GaHg$_{26}$S$_{27}$ (F$\bar{4}$3m, #216)
functional: ML-DFT (PBEsol)
modulus of elasticity in shear: 12.8 GPa